Among its properties, Cs2RbGdF6 has an ML-estimated refractive index of 1.42.